Estimates, from a fitted model

Columns: ML-estimated bulk modulus [GPa]; ML-estimated volume per atom [Å³]; ML-estimated formation enthalpy [eV per atom]; ML-estimated Debye temperature θ_D [kelvins]
FeLi(OH)6 is 39.1, 8.22, -1.21, 460
BaScO3 is 130, 14.29, -3.29, 446
KTiMn2O7 is 71, 13.33, -2.27, 443
Sr3ZnO (Pm-3m) is 37.8, 27.8, -1.24, 240
Ti3C2O is 245, 10.21, -1.64, 862
Co71Si29 is 221, 10.89, -0.37, 478
Cd0.96Mg0.04As2 is 44.4, 25.1, -0.10, 214
LaNi2P0.6Ge1.4 is 116, 16.69, -0.80, 330
Cu1.8Se0.95Te0.05 is 79, 16.91, -0.19, 198
SrGe2Pb3O6 is 48.7, 17.68, -1.69, 240
Mg0.98Fe0.02O2H2 is 42.1, 8.13, -1.90, 578
GaIO is 29.5, 24.4, -1.47, 199
Er3InSi is 75, 25.0, -0.70, 276
Ba0.92Ni4Sb6Sn6 is 86, 23.2, -0.33, 267
PtGeO is 219, 13.84, -1.05, 356
Zr2O (Pbcn) is 164, 15.85, -2.00, 431
BeSn2O5 is 185, 10.89, -2.19, 537
Ta5Ir4 is 292, 16.06, -0.54, 293
Ag2TeGeO6 (P21/c) is 89, 12.96, -1.10, 291
Cr2SnC (P63/mmc) is 148, 12.84, -0.08, 375
BaAgI2NO9 is 35.3, 15.76, -0.85, 206
Hf3AsAu8 is 161, 17.66, -0.52, 181
Li0.1Ag0.9AlS2 is 66, 20.8, -0.97, 275
HfGa2O5 is 170, 11.59, -2.81, 479